Ca6P2H3Cl3 [P4bm]
functional: ML-r2SCAN+rVV10
predicted least direct gap: 2.16 eV

LiCeReCl8 [P-1]
functional: ML-r2SCAN+rVV10
predicted least direct gap: 0.81 eV

Mg2Ta2O7 [Cmc21]
functional: ML-DFT-HSE06
predicted least direct gap: 5.05 eV

rhombohedral Cs2Fe2SnN4 [#166]
functional: ML-DFT-HSE06
predicted least direct gap: 2.17 eV

tetragonal Tm2Sn2O7 [#107]
functional: ML-DFT-HSE06
remark: 4f levels left out
predicted least direct gap: 4.22 eV

tetragonal NbXeF7 [#121]
functional: ML-r2SCAN+rVV10
predicted least direct gap: 3.65 eV

MnSb2S2O3 [Cmcm]
functional: ML-DFT-r2SCAN
predicted least direct gap: 1.45 eV

monoclinic K2NaCo(GeN)6 [#14]
functional: ML-DFT-r2SCAN
predicted least direct gap: 1.92 eV

Cs2CuP [Cmcm]
functional: ML-DFT-r2SCAN
predicted least direct gap: 1.06 eV

triclinic Rb2SnGe2O6(OH)2 [#2]
functional: ML-DFT-r2SCAN
predicted least direct gap: 3.84 eV

tetragonal CuAs5O8 [#111]
functional: ML-r2SCAN+rVV10
predicted least direct gap: 1.61 eV

tetragonal K2AuI [#141]
functional: ML-DFT-HSE06
predicted least direct gap: 3.40 eV